These calculated values have been blurred a little, so none is exact.

[approximate HSE06 hybrid DFT] The transition level ε(+/0) measured down from the CBM for interstitial O next to interstitial O in bixbyite In2O3 (Ia-3) is about 1.72 eV.
In approximate HSE06 with spin–orbit coupling, the conduction-band offset (Al₀.₈₇₅Ga₀.₁₂₅As₀.₆₂₅Sb₀.₃₇₅ minus In₀.₃₁₂₅Ga₀.₆₈₇₅As₀.₉₃₇₅Sb₀.₀₆₂₅) associated with the In₀.₃₁₂₅Ga₀.₆₈₇₅As₀.₉₃₇₅Sb₀.₀₆₂₅/Al₀.₈₇₅Ga₀.₁₂₅As₀.₆₂₅Sb₀.₃₇₅ heterojunction grown on In₀.₆₂₅Ga₀.₃₇₅P(001) is 0.6 eV.
The approximate r2SCAN meta-GGA result for the change in the band offsets of Al₀.₂₅Ga₀.₇₅N relative to GaN of Mn in place of Al or Ga at the interface of Al0.25Ga0.75N on GaN(0001) (2.85×10¹⁴ per cm²) is about 0.11 eV.
Next is the In-for-Al or In-for-Ga substitution at the heterointerface of Al₀.₂₅Ga₀.₇₅As on (001)-oriented GaAs (areal density 1.56 × 10¹⁴ cm⁻²), where approximate HSE06 hybrid DFT puts the change in the band offsets of Al₀.₂₅Ga₀.₇₅As relative to GaAs at 0.00 eV.
For the Ga₀.₈₁₂₅Al₀.₁₈₇₅As/Ga₀.₁₈₇₅Al₀.₈₁₂₅As heterojunction grown on GaAs(001), the valence-band offset (Al₀.₁₈₇₅Ga₀.₈₁₂₅As minus Al₀.₈₁₂₅Ga₀.₁₈₇₅As) expected from approximate HSE06 with spin–orbit coupling is about 0.5 eV.
The approximate r²SCAN+rVV10 with HSE06 band edges value of the valence-band offset (MoSe₂ minus WTeSe) for a WTeSe/MoSe₂ heterobilayer (remark: this method failed a lab check: barrier for holes) is -0.27 eV.
For reference, the approximate HSE06 with spin–orbit coupling valence-band offset (GaP minus Al₀.₂₅Ga₀.₇₅P) for the GaP/Ga₀.₇₅Al₀.₂₅P heterojunction grown on GaP(001) is about 0.08 eV.
Using approximate r²SCAN+rVV10 with HSE06 band edges, we find that the valence-band offset (Sr₂Ge minus ZnO₂H₂) for the Sr₂Ge(100)/ZnO₂H₂(101) interface is about 4.92 eV.
For Bi replacing Ge or Si at the interface between Si₀.₅Ge₀.₅ and the Si(001) substrate (areal density 0.84 × 10¹⁴ cm⁻²) (remark: the alloy is an ordered stand-in), we find the approximate r2SCAN meta-GGA segregation energy relative to bulk silicon to be 0.01 eV.
Checked the approximate HSE06 hybrid DFT Eb (neutral defects, > 0 is attractive) for Sb incorporated on the Si sublattice complexed with O at an interstitial site (Sb_Si–Oᵢ) in zinc-blende Si₀.₅Ge₀.₅ (atomically ordered alloy) and got -0.33 eV.
At the approximate r²SCAN+rVV10 with HSE06 band edges level, the conduction-band offset (InSe minus SnS) for an InSe/SnS heterobilayer is -0.93 eV.
Based on approximate r2SCAN meta-GGA, the segregation energy per defect for a Σ13(134) grain boundary in W with H in hole 2 is estimated at about -0.8 eV.
Evaluating the p-type barrier height for AgInS₂(101) covered by FeAl₆(100) (remark: this method failed a lab check: a barrier's change between two metals on one substrate) with approximate r²SCAN+rVV10 with HSE06 band edges gives 0.74 eV.
